Output of a DFT surrogate for possibly hypothetical materials.

| Compound | Space group | Functional | Electron effective mass mn* (density of states) [m₀] |
|---|---|---|---|
| orthorhombic Ca2 Hf1 O1 S3 | Immm | ML-DFT (r2SCAN) | 0.90 |
| orthorhombic Ba4HfAs4 (barium hafnium arsenide) | Imm2 | ML-r2SCAN+rVV10 | 1.29 |